Calculated results with some random noise added

Within approximate HSE06, a complex of nitrogen at an oxygen site and phosphorus in place of one silicon atom in HfSiO4 (I41/amd) (remark: N_O–P_Si(+6) may not be converged; N_O–P_Si(+5) may not be converged; the host may rearrange around N_O–P_Si(+6)) is found to have a +6/+5 level relative to the VBM of 0.44 eV.